{"formula": "face-centered cubic zinc metal", "case": "isolated Zr solute atom", "xc": "ML-r²SCAN", "enthalpy of solution from the pure element [eV]": -0.58}
{"formula": "PdTeO₄", "sg": "C2/c", "xc": "ML-r²SCAN", "mh* [m_0]": 5.1}
{"formula": "BaHBr(001) with a Sr₂Si(100) overlayer", "xc": "ML-r2SCAN+rVV10", "remark": "this method failed a lab check", "separation work [J m-2]": 0.30}
{"formula": "SiSe2", "sg": "Ibam", "case": "F on Se's site", "xc": "ML-r2SCAN+rVV10 with HSE06 band edges", "remark": "further charges may be stable", "acceptor ionization energy (0/1-) [eV]": 1.84}
{"formula": "WRu3", "sg": "P-6m2", "xc": "ML-r²SCAN", "estimated band gap Eg [eV]": 0.00}
{"formula": "SrBr₂ (strontium dibromide)", "sg": "Pnma", "case": "300 K", "xc": "ML-r²SCAN", "lattice thermal conductivity without isotope scattering [W/m-K]": 0.88}
{"formula": "non-crystalline HfO₂–Ta₂O₅–ZrO₂–SiO₂ (74.3 mol% HfO₂, 9.3 mol% Ta₂O₅, 8.7 mol% ZrO₂, 7.7 mol% SiO₂)", "xc": "ML-r2SCAN with HSE06's shift", "remark": "a learned potential made the glass; this method failed a lab check", "estimated Tauc bandgap Eg [eV]": 5.06}
{"formula": "calcium nickel boride (Ca₅Ni₁₅B₄)", "sg": "P6₃/mmc", "case": "(101̄2)-oriented surface", "xc": "ML-r²SCAN", "WF [eV]": 3.37}